Estimated by a model fitted to DFT

orthorhombic Ir3Si4(100) on a L12 HfIr3(100) substrate
functional: surrogate r²SCAN+rVV10
work of separation W_sep: 5.6 J m⁻²